A fitted model's guesses for known or invented materials (not calculations).

Calculations on a PtGe (101) contact on Gd$_2$O$_3$ (110) with ML-r2SCAN+rVV10 with HSE06 band edges (remark: this method failed a lab check; 4f levels left out) yield an E$_c$ − E$_F$ at the interface of 2.37 eV.